Q: What does ML-r2SCAN+rVV10 give for glassy Ta2O5-TiO2-TeO2-WO3 (23.4 mol% TiO2, 23.4 mol% TeO2 and 23.4 mol% WO3, balance Ta2O5) (remark: a learned potential made the glass)?
A: The formation energy E_f is -2.60 eV/atom.

Q: What does ML-DFT-r2SCAN give for LaGa4Cu3SiIr2Pd2 [Imm2]?
A: The B0 is 150 GPa.